# ML estimates for known or invented materials (not calculations)

When RbNa2NbSe4 (space group I-42m) is calculated with ML-HSE06, the estimated least direct gap with spin-orbit coupling is 2.47 eV.
We ran ML-HSE06 on monoclinic YNbO4 (space group #13) and found that its estimated least direct gap with spin-orbit coupling is 5.31 eV.
When rhombohedral Cs8H32Rh7Au (space group #146) is calculated with ML-GW (G0W0@r2SCAN), the estimated least direct gap with spin-orbit coupling is 4.27 eV.
We ran ML-r2SCAN+rVV10 on tetragonal Rb2BaSbH (space group #123) and found that its estimated least direct gap with spin-orbit coupling is 0.85 eV.
When hexagonal K2BaAuBO3 (space group #194) is calculated with ML-GW (G0W0@r2SCAN), the estimated least direct gap with spin-orbit coupling is 3.83 eV.
When triclinic Sb2OSe2 (space group #2) is calculated with ML-HSE06, the estimated least direct gap with spin-orbit coupling is 1.53 eV.
We ran ML-r2SCAN+rVV10 on Zn2AlSbCl4 (space group Pbcn) and found that its estimated least direct gap with spin-orbit coupling is 2.46 eV.
We ran ML-r2SCAN+rVV10 on hexagonal SrCdOTe (space group #186) and found that its estimated least direct gap with spin-orbit coupling is 1.70 eV.